Rough figures, taken from calculations and perturbed at random.

Approximate DFT (r2SCAN) puts the upper bound on the migration barrier (in all three dimensions) for interstitial nitrogen diffusion in La₂O₃ (#164, hexagonal, 3+ charge state) at about 1.87 eV.
Evaluating the upper bound on the migration barrier (in all three dimensions) for interstitial vanadium diffusion in SnO₂ (#136, rutile, 3+ charge state, unpaired electrons: 2) with approximate DFT (r2SCAN) gives about 1.50 eV.
The table lists the approximate DFT (r2SCAN) upper bound on the migration barrier (in all three dimensions) for interstitial ruthenium diffusion in YOF (#166, rhombohedral, 1+ charge state, unpaired electrons: 1) (remark: The lowest form's or the saddle's largest moves, in the smaller cell and then in HSE06, add up to over 0.8 Å, so HSE06's value is less sure) as about 3.79 eV.
When S migration by the interstitial mechanism in SiO2 (P3221, α-quartz, charge -2) is treated with approximate DFT (r2SCAN), the upper bound on the migration barrier (in all three dimensions) is about 0.8 eV.
Note that the approximate DFT (r2SCAN) upper bound on the migration barrier (in all three dimensions) for interstitial iron diffusion in WSe₂ (#194, bulk 2H, 1+ charge state, unpaired electrons: 3) is about 2.3 eV.
For Mg migration by the interstitial mechanism in InGaZnO4 (P2/m, ordered crystalline, charge +2), the upper bound on the migration barrier (within the (0 0 1) plane) expected from approximate DFT (r2SCAN) is about 1.5 eV.
In the approximate DFT (r2SCAN) description of the fluorine–vacancy pair moving on the oxygen sublattice in Ga₂O₃ (#12, β-phase, 3+ charge state) (remark: The guest and the vacancy have formal charges of one sign, so they may repel, and be kept together only by the definition), the upper bound on the migration barrier (within the (1 0 0) plane) is about 1.54 eV.
